ML-HSE06 on a learned potential's paths predicts that vacancy-mediated O self-diffusion in GeHfO₄ (P4̄m2) (ion charge: -2, path: the easiest) has a diffusion barrier of 0.87 eV.

ML-HSE06 on a learned potential's paths predicts that Se migration by the interstitial mechanism in ZrTiSe4 (I-4m2) (path: the easiest) has a diffusion barrier of 0.45 eV.

ML-r2SCAN+rVV10 on a learned potential's paths predicts that vacancy-mediated Te self-diffusion in Te₂Ti (Pc) (path: the easiest) has a diffusion barrier of 0.94 eV.

ML-HSE06 on a learned potential's paths gives interstitial Ag diffusion in AgGaS₃Zn (Cm) (ion charge: 1, path: the easiest) a diffusion barrier of 0.08 eV.

ML-r2SCAN on a learned potential's paths gives vacancy-mediated Ni self-diffusion in Ni₂Pd₃ (C2/c) (path: the easiest) a diffusion barrier of 0.88 eV.

ML-r2SCAN on a learned potential's paths gives Li migration by the vacancy mechanism in Li4TaNb3O12 (R3) (charge: 1, path: the easiest) a diffusion barrier of 1.26 eV.

ML-r2SCAN on a learned potential's paths predicts that Pd migration by the vacancy mechanism in Pd8In5Sb (I-4) (path: the easiest) has a diffusion barrier of 0.93 eV.

ML-r2SCAN on a learned potential's paths gives vacancy-mediated Ca self-diffusion in CaN₄SrTi₂ (P4mm) (ion charge: 2, path: the easiest) a diffusion barrier of 1.69 eV.

ML-HSE06 on a learned potential's paths gives vacancy-mediated La self-diffusion in La₃O₆Sc (Ia3̄) (ion charge: 3, path: the easiest) a diffusion barrier of 1.77 eV.

ML-r2SCAN+rVV10 on a learned potential's paths predicts that vacancy-mediated Al self-diffusion in ordered In₀.₅Al₀.₅P (P4̄m2) (ion charge: 3, path: the easiest) has a diffusion barrier of 2.07 eV.

ML-HSE06 on a learned potential's paths gives vacancy-mediated O self-diffusion in Ca₃O₅Ti (R3̄m) (ion charge: -2, path: the easiest) a diffusion barrier of 0.65 eV.

ML-HSE06 on a learned potential's paths predicts that vacancy-mediated Sc self-diffusion in PrS₃Sc (Pnma) (ion charge: 2, path: the easiest) has a diffusion barrier of 1.63 eV.

ML-r2SCAN+rVV10 on a learned potential's paths predicts that interstitial Cu diffusion in CuNi₄S₈Sb₆Se₉ (P4mm) (path: the easiest) has a diffusion barrier of 0.35 eV.

ML-r2SCAN on a learned potential's paths gives interstitial Rb diffusion in Pd₃Rb₂S₄ (Fddd) (ion charge: 1, path: the easiest) a diffusion barrier of 0.38 eV.

ML-HSE06 on a learned potential's paths gives vacancy-mediated Cu self-diffusion in CuLaO₂ (R3̄m) (ion charge: 1, path: the easiest) a diffusion barrier of 1.55 eV.

ML-r2SCAN on a learned potential's paths gives Sr migration by the vacancy mechanism in Sr2HfO4 (Pbam) (charge: 2, path: the easiest) a diffusion barrier of 0.67 eV.

ML-r2SCAN+rVV10 on a learned potential's paths predicts that vacancy-mediated S self-diffusion in Al₂CaS₄ (Fddd) (ion charge: -2, path: the easiest) has a diffusion barrier of 1.01 eV.

ML-HSE06 on a learned potential's paths gives vacancy-mediated Cd self-diffusion in CdO₃Zr (Pm3̄m) (ion charge: 2, path: the easiest) a diffusion barrier of 1.84 eV.

ML-r2SCAN on a learned potential's paths gives vacancy-mediated As self-diffusion in As₂V (C2/m) (path: the easiest) a diffusion barrier of 0.65 eV.

ML-HSE06 on a learned potential's paths predicts that vacancy-mediated Te self-diffusion in BeHgTe₂ (P4̄m2) (ion charge: -2, path: the easiest) has a diffusion barrier of 1.12 eV.

ML-r2SCAN on a learned potential's paths predicts that Sr migration by the vacancy mechanism in SrRu2O6 (P-31m) (charge: 2, path: the easiest) has a diffusion barrier of 2.24 eV.

ML-HSE06 on a learned potential's paths predicts that Mn migration by the vacancy mechanism in C12H9MnO3S (P21/m) (charge: 2, path: the easiest) has a diffusion barrier of 1.52 eV.

ML-HSE06 on a learned potential's paths gives interstitial Al diffusion in ordered In₀.₂₅Al₀.₇₅As (P4̄3m) (ion charge: 3, path: the easiest) a diffusion barrier of 1.42 eV.

ML-r2SCAN on a learned potential's paths gives interstitial B diffusion in BCdHf (P3̄m1) (path: the easiest) a diffusion barrier of 0.97 eV.